Estimated by a model fitted to DFT

Fm$\bar{3}$m PbS (100) on F$\bar{4}$3m AlSb (110) was studied in surrogate r²SCAN+rVV10, where its W$_{sep}$ equals 0.8 J m-2. Pmmn Cu3Ge(100) on F-43m InSb(111)A was studied in surrogate r²SCAN+rVV10 (remark: this method failed a lab check: work of separation), where its W$_{sep}$ equals 1.2 J m-2. Within surrogate r²SCAN+rVV10, F$\bar{4}$3m CdTe (110) on Pm$\bar{3}$m RbAu (110) is found to have a W$_{sep}$ of 0.6 J m-2. R$\bar{3}$m Sb (0001) on Pm$\bar{3}$m HoRh (111) was studied in surrogate r²SCAN+rVV10, where its W$_{sep}$ equals 2.2 J m-2.